# Estimates from a network trained on simulations

We ran ML-r2SCAN+rVV10 on Sn(100) on Sr-ended SrHfO3(101) (orthorhombic perovskite structure) (remark: this method failed a lab check) and found that its W_sep is 0.74 J m-2.
We ran ML-r2SCAN+rVV10 on NiAl(110) on top of TiO2-terminated SrTiO3(001) (cubic perovskite structure) (remark: this method failed a lab check) and found that its W_sep is 1.30 J m-2.
When Ni(001) on top of Ta2O5(111) (B-type pentoxide structure) is calculated with ML-r2SCAN+rVV10 (remark: this method failed a lab check), the W_sep is 1.49 J m-2.
We ran ML-r2SCAN+rVV10 on Pb(111) on top of V-terminated V3Si(001) (A15 structure) (remark: this method failed a lab check) and found that its W_sep is 2.07 J m-2.